Properties predicted by machine learning for possibly hypothetical materials (not calculations).

Compound & Symmetry & System & Functional & Ionization energy [eV] \\
\hline
barium zirconium selenide Ba2ZrSe4 & P21/m & (010)-oriented surface, from the bulk band edges & ML-r2SCAN+rVV10 & 5.99 \\